Surrogate-model predictions

With ML-predicted r²SCAN+rVV10, we obtain for tungsten(100) (Im-3m)/zirconia(100) (Pca21) (remark: this method failed a lab check: work of separation) a work of separation W_sep of 2.7 J/m2.

Calculations on tantalum diantimonide (001) (C2/m)/zinc metatitanate (10-14) (R-3) with ML-predicted r²SCAN+rVV10 (remark: this method failed a lab check: work of separation) yield a work of separation W_sep of 1.83 J/m2.

With ML-predicted r²SCAN+rVV10, we obtain for germanium telluride (100) (Fm-3m)/CaSnF6(11-20) (R-3) a work of separation W_sep of 0.29 J/m2.

With ML-predicted r²SCAN+rVV10, we obtain for nickel monoboride (010) (Cmcm)/dititanium oxide (0001) (P-3m1) a work of separation W_sep of 4.55 J/m2.